These calculated values have been blurred a little, so none is exact

| formula | system | theory | depth of the +1/0 level below the CBM [eV] |
|---|---|---|---|
| wurtzite AlN | Y at an Al site paired with an extra, interstitial N atom | approximate HSE06 | 3.78 |